# ML estimates for known or invented materials (not simulated directly)

We ran ML-r2SCAN on H6PtSe2 (Fm-3m, cubic) and found that its CBM effective mass is 0.4 m_e.